Estimates, from a fitted model

# ML-estimated thermal conductivity [W/m·K]; ML-estimated Debye temperature θ_D [kelvin]; ML-estimated average atomic volume [Å³]; ML-estimated coefficient of linear thermal expansion [10⁻⁶ K⁻¹]
InAsO₄, 10.6 390 12.81 6.2
Al2TeO5, 3.95 490 12.08 9.5
Ca₁.₂Y₀.₀₁F₁.₈, 8.7 420 15.39 21.0
NaZrBiS4, 0.96 230 23.9 16.3
Pb₀.₉Pt₀.₁O (Fm3̄m, #225), 1.24 170 18.44 17.0
Rb₁₂Si₂Br₆O₇, 0.67 170 27.9 31.0
LiCa2ReO6, 2.47 450 11.39 16.8
BiFe0.06Sn0.94Te3, 0.58 150 32.5 16.8
Zr₀.₂₇Si₀.₇₃O₂, 5.6 640 12.68 2.4
AsBiSe₃, 0.62 180 26.1 17.1
LiY₀.₅₄Lu₀.₄₆F₄, 4.20 390 11.81 13.0
Al2Zn3Si3O12, 3.86 680 9.52 6.3
Sc₀.₉₄Zr₀.₀₆NiSb, 6.3 400 18.71 11.5
BaAg₂SnTe₄, 0.480 140 32.8 17.1
MoS₂Cl₁₂, 1.24 160 26.8 32.6
Y₂MgS₄ (I4̄3d, #220), 3.14 310 24.0 7.8
AlW₄Se₈ (F4̄3m, #216), 3.00 250 20.3 7.9
Mn₁₂P₅, 3.85 440 12.20 18.3
AlBr, 2.38 210 26.9 26.4
BaK₂Ge₄, 1.00 200 31.4 23.2
CaSnAs2, 2.64 220 27.1 11.3
Ia-3d Y3In5O12, 7.1 460 13.40 8.5
Li₂YLuBr₈, 0.75 160 29.1 27.3
Ca₃AlGaN₄, 3.32 550 13.70 10.3